# Neural-network predictions (not calculations)

- a-Se0.59Ge0.41: ML-r²SCAN+D3 (remark: a learned potential made the glass) energy of formation per atom -0.17 eV/atom
- amorphous Sr42Si37Ta21 oxide: ML-r²SCAN (remark: a learned potential made the glass) energy of formation per atom -3.14 eV/atom
- amorphous Si60Mg24Y16 oxynitride with 30% N: ML-r²SCAN (remark: a learned potential made the glass) energy of formation per atom -2.46 eV/atom
- amorphous Ge oxynitride with 23% N: ML-r²SCAN (remark: a learned potential made the glass) energy of formation per atom -1.68 eV/atom
- amorphous Ge36Si9Te27Se28: ML-r²SCAN+D3 (remark: a learned potential made the glass) energy of formation per atom -0.07 eV/atom
- a-Se0.42Te0.28Ge0.25Sb0.05: ML-r²SCAN+D3 (remark: a learned potential made the glass) energy of formation per atom -0.08 eV/atom
- a-Se0.4Ga0.34S0.26: ML-r²SCAN+D3 (remark: a learned potential made the glass) energy of formation per atom -0.54 eV/atom
- amorphous Se14S86: ML-r²SCAN+D3 (remark: a learned potential made the glass) energy of formation per atom 0.02 eV/atom
- a-Ta0.6Si0.36Y0.04O2.28: ML-r²SCAN (remark: a learned potential made the glass) energy of formation per atom -2.96 eV/atom
- amorphous Ge18Se40Te42: ML-r²SCAN+D3 (remark: a learned potential made the glass) energy of formation per atom -0.02 eV/atom
- amorphous Si33Ge11S56: ML-r²SCAN+D3 (remark: a learned potential made the glass) energy of formation per atom -0.43 eV/atom
- amorphous silicon strontium oxynitride (Si0.52Sr0.48O1.068N0.301): ML-r²SCAN (remark: a learned potential made the glass) energy of formation per atom -2.71 eV/atom
- amorphous Se18Si7Te75: ML-r²SCAN+D3 (remark: a learned potential made the glass) energy of formation per atom 0.06 eV/atom
- amorphous aluminum germanium tantalum oxynitride (Al0.48Ge0.3Ta0.22O1.454N0.277): ML-r²SCAN (remark: a learned potential made the glass) energy of formation per atom -2.46 eV/atom
- amorphous silicon strontium oxynitride (Si0.63Sr0.37O1.185N0.296): ML-r²SCAN (remark: a learned potential made the glass) energy of formation per atom -2.69 eV/atom
- amorphous magnesium strontium silicon oxynitride (Mg0.65Sr0.22Si0.13O0.808N0.215): ML-r²SCAN (remark: a learned potential made the glass) energy of formation per atom -2.41 eV/atom